formula & symmetry & theory & ε2^inter(0.75 eV) \\
\hline
La3GeN & P4/mbm & ML-r²SCAN+rVV10 & 24 \\